Estimated by a model fitted to DFT

ML-predicted HSE06 run on beta-Ga2O3 (C2/m), nearest-neighbour configuration of an interstitial Na atom and Sn substituting for Ga finished: binding energy, neutral complex from neutral partners = -0.27 eV
ML-HSE06 run on SiGe, ordered as zinc blende (the real alloy is random), Cd_Si substitutional defect next to the B-on-Si substitution finished: charge-neutral pair binding energy = 0.3 eV
ML-predicted HSE06 run on rutile SnO2, complex of an interstitial Co atom and substitutional Fe on the Sn site at nearest-neighbour separation finished: binding energy with pair and constituents neutral = 0.35 eV
estimated HSE06 run on 3C-SiC, Re on the C sublattice with one O atom in place of a host C atom as its nearest neighbour finished: binding energy (positive if they attract) (O_C(0) + Re_C(0) → O_C–Re_C(0)) = 1.4 eV
surrogate HSE06 run on zincite (ZnO), substitutional In on the Zn site with a single Mg atom replacing Zn as its nearest neighbour finished: pair binding energy at total charge +1 = -0.01 eV
ML-predicted HSE06 run on monoclinic ZrO2, C interstitial with Ag on the Zr sublattice as its nearest neighbour finished: neutral binding energy = 6.7 eV
ML-HSE06 run on wurtzite GaN (P63mc), complex of Ca at a Ga site and Si in place of one N atom finished: association energy for Ca_Ga(+1) + Si_N(+3) → Ca_Ga–Si_N(+4) = 4.2 eV
ML-predicted HSE06 run on h-BN, nearest-neighbor pair of a F_i interstitial and substitutional C on the B sublattice finished: binding energy of the complex formed via C_B(+1) + F_i(-1) → C_B–F_i(0) = 1.81 eV
surrogate HSE06 run on Si-I, nearest-neighbor pair of tin at a silicon site and an Ag_Si substitution finished: binding energy (Fermi level at the valence band's top) = 0.34 eV
ML-estimated HSE06 run on cubic Y2O3 (Ia-3), nearest-neighbor pair of zinc on the yttrium site and substitutional boron on the yttrium sublattice finished: energy released by the reaction B_Y(0) + Zn_Y(-1) → B_Y–Zn_Y(-1) = 0.49 eV
ML-estimated HSE06 run on wurtzite AlN, one Se atom in place of a host N atom in the first coordination shell of O occupying one N site finished: E_B (neutral) = 1.63 eV
surrogate HSE06 run on diamond-cubic Ge, bismuth on the germanium site next to substitutional oxygen on the germanium sublattice finished: reaction energy gain for Bi_Ge(+1) + O_Ge(-2) → Bi_Ge–O_Ge(-1) = 1.61 eV
ML-HSE06 run on monoclinic HfO2, interstitial Na directly beside one Lu atom in place of a host Hf atom finished: binding energy (positive if they attract) (Lu_Hf(-1) + Na_i(0) → Lu_Hf–Na_i(-1)) = 0.19 eV
ML-estimated HSE06 run on β-Si3N4, sodium substituting for silicon beside boron at a silicon site finished: fixed-charge binding energy for B_Si(-1) + Na_Si(0) → B_Si–Na_Si(-1) = 1.17 eV
ML-predicted HSE06 run on fluorite CaF2, nearest-neighbour pair of the O interstitial and substitutional Re on the Ca site finished: reaction energy gain for Re_Ca(+1) + O_i(-1) → Re_Ca–O_i(0) = 2.34 eV
ML-HSE06 run on corundum (Al2O3), one Be atom in an interstitial position as a nearest neighbour of Ti on the Al sublattice finished: fixed-charge binding energy (q = +2) = 0.15 eV